# Output of a DFT surrogate for real and hypothetical materials (not calculations)

Calculations on Fm3̄m Au(100)/C2/m Zn₂V₂O₇(021) with ML-r2SCAN+rVV10 yield a shortest distance across of 2.3 Å. Calculations on Fe₅O₆ [P1] with ML-r2SCAN+U yield a largest spin moment within a sphere of 3.9 μB.